Surrogate-model predictions

ML-estimated r²SCAN+rVV10 gives LaGaO3 (100) grown on InGaSb2 (100) [zincblende (110)] a work of separation W_sep of 0.72 J m-2.

ML-estimated r²SCAN+rVV10 gives VIr3 (110) grown on GdScO3 (100) (remark: this method failed a lab check: work of separation) a work of separation W_sep of 2.84 J m-2.